{"formula": "HgBa2Sb2", "sg": "Cmc21, #36", "case": "Ba-on-Hg antisite (BaHg), in the growth environment that most promotes this defect", "xc": "ML-r2SCAN with HSE06 band edges", "remark": "further charges may be stable", "formation energy for E_F in the middle of the band gap [eV]": 1.31}
{"formula": "Al6MgSiAs8", "sg": "P-42m, #111", "case": "Se-on-As substitution (SeAs), in the growth environment that most promotes this defect", "xc": "ML-r2SCAN with HSE06 band edges", "remark": "further charges may be stable", "formation energy for E_F in the middle of the band gap [eV]": 0.38}
{"formula": "InGaP2O8", "sg": "C2/m, #12", "case": "O-on-P antisite (OP), in the growth environment that most promotes this defect", "xc": "ML-r2SCAN with HSE06 band edges", "remark": "further charges may be stable", "formation energy for E_F in the middle of the band gap [eV]": 7.48}
{"formula": "lanthanum stannate", "sg": "P21/c, #14", "case": "Cl-on-O substitution (ClO), in the growth environment that most promotes this defect", "xc": "ML-r2SCAN with HSE06 band edges", "remark": "further charges may be stable", "formation energy for E_F in the middle of the band gap [eV]": 0.74}
{"formula": "CaSnS3", "sg": "Pnma, #62", "case": "S-on-Ca antisite (SCa), in the growth environment that most promotes this defect", "xc": "ML-r2SCAN+rVV10 with HSE06 band edges", "remark": "further charges may be stable", "formation energy for E_F in the middle of the band gap [eV]": 1.40}
{"formula": "copper(I) aluminate", "sg": "P63/mmc, #194", "case": "Al-on-Cu antisite (AlCu), in the growth environment that most promotes this defect", "xc": "ML-r2SCAN with HSE06 band edges", "remark": "further charges may be stable", "formation energy for E_F in the middle of the band gap [eV]": 5.59}
{"formula": "IrBiSe", "sg": "P213, #198", "case": "Cl-on-Se substitution (ClSe), in the growth environment that most promotes this defect", "xc": "ML-r2SCAN with HSE06 band edges", "remark": "further charges may be stable", "formation energy for E_F in the middle of the band gap [eV]": 1.14}
{"formula": "magnesium heptaboride", "sg": "Imma, #74", "case": "interstitial H (H(i))", "xc": "an ML model of the study of a defect (r2SCAN, against HSE06's band edges)", "remark": "further charges may be stable", "mid-gap defect formation energy in the most favourable chemical-potential limit [eV]": 1.02}
{"formula": "Ba4Hf3O10", "sg": "I4/mmm", "case": "K on Ba's site, in the growth that favours it most", "xc": "ML-r2SCAN with HSE06 band edges", "remark": "further charges may be stable", "formation energy for E_F in the middle of the band gap [eV]": -0.80}
{"formula": "Cd3BeSe4", "sg": "P-43m", "case": "Br on Se's site, in the growth that favours it most", "xc": "ML-r2SCAN+rVV10 with HSE06 band edges", "remark": "further charges may be stable", "formation energy for E_F in the middle of the band gap [eV]": -0.02}
{"formula": "Be2CdSe3", "sg": "Fdd2, #43", "case": "I-on-Se substitution (ISe)", "xc": "an ML model of the study of a defect (r2SCAN, against HSE06's band edges, with one trapped carrier's self-interaction removed)", "remark": "further charges may be stable", "mid-gap defect formation energy in the most favourable chemical-potential limit [eV]": 1.24}
{"formula": "CsKLiBiO3", "sg": "P21/m", "case": "Li vacancy, in the growth that favours it most", "xc": "ML-r2SCAN with HSE06 band edges", "remark": "further charges may be stable", "formation energy for E_F in the middle of the band gap [eV]": 0.67}
{"formula": "Bi2ErO4Cl", "sg": "P4/mmm, #123", "case": "Bi-on-Er antisite (BiEr), in the growth environment that most promotes this defect", "xc": "ML-r2SCAN with HSE06 band edges", "remark": "further charges may be stable", "formation energy for E_F in the middle of the band gap [eV]": -0.03}
{"formula": "Mo3HfP2O10", "sg": "Pna21, #33", "case": "interstitial F (F(i))", "xc": "an ML model of the study of a defect (r2SCAN, against HSE06's band edges)", "remark": "further charges may be stable", "mid-gap defect formation energy in the most favourable chemical-potential limit [eV]": 1.26}
{"formula": "InRbKCsSb2", "sg": "P222, #16", "case": "vacancy on the Sb sublattice (VSb), in the growth environment that most promotes this defect", "xc": "ML-r2SCAN with HSE06 band edges", "remark": "further charges may be stable", "formation energy for E_F in the middle of the band gap [eV]": 1.06}
{"formula": "CsEr2Cu3Se5", "sg": "Cmcm", "case": "interstitial Na", "xc": "an ML model of the study of a defect (r2SCAN+rVV10, against HSE06's band edges)", "remark": "further charges may be stable", "mid-gap defect formation energy in the most favourable chemical-potential limit [eV]": 1.82}
{"formula": "Ti3Mg2O8", "sg": "P63mc, #186", "case": "Cl-on-O substitution (ClO), in the growth environment that most promotes this defect", "xc": "ML-r2SCAN with HSE06 band edges", "remark": "further charges may be stable", "formation energy for E_F in the middle of the band gap [eV]": -0.59}
{"formula": "WTaAgO6", "sg": "P-31c, #163", "case": "vacancy on the O sublattice (VO), in the growth environment that most promotes this defect", "xc": "ML-r2SCAN with HSE06 band edges", "remark": "further charges may be stable", "formation energy for E_F in the middle of the band gap [eV]": 2.72}
{"formula": "Ra2Li8Sc3W3N13", "sg": "Pc", "case": "N vacancy, in the growth that favours it most", "xc": "ML-r2SCAN with HSE06 band edges", "remark": "further charges may be stable", "formation energy for E_F in the middle of the band gap [eV]": 0.82}
{"formula": "titanium(IV) oxide", "sg": "Pbcn, #60", "case": "Ta-on-Ti substitution (TaTi), in the growth environment that most promotes this defect", "xc": "ML-r2SCAN with HSE06 band edges", "remark": "further charges may be stable", "formation energy for E_F in the middle of the band gap [eV]": -1.13}
{"formula": "MgSiAsP", "sg": "I212121, #24", "case": "interstitial B (B(i))", "xc": "an ML model of the study of a defect (r2SCAN, against HSE06's band edges)", "remark": "further charges may be stable", "mid-gap defect formation energy in the most favourable chemical-potential limit [eV]": 3.65}
{"formula": "BeMgTe2", "sg": "I-42d, #122", "case": "Te-on-Mg antisite (TeMg), in the growth environment that most promotes this defect", "xc": "ML-r2SCAN with HSE06 band edges", "remark": "further charges may be stable", "formation energy for E_F in the middle of the band gap [eV]": 1.62}
{"formula": "Hf4SiGe3O16", "sg": "Cmce", "case": "Hf on Si's site, in the growth that favours it most", "xc": "ML-r2SCAN with HSE06 band edges", "remark": "further charges may be stable", "formation energy for E_F in the middle of the band gap [eV]": 0.73}
{"formula": "Mg₃TeSe₂", "sg": "Cc", "case": "substitutional Sm impurity at the Mg site, in the growth that favours it most", "xc": "ML-r2SCAN+rVV10 with HSE06 band edges", "remark": "further charges may be stable", "formation energy for E_F in the middle of the band gap [eV]": 0.72}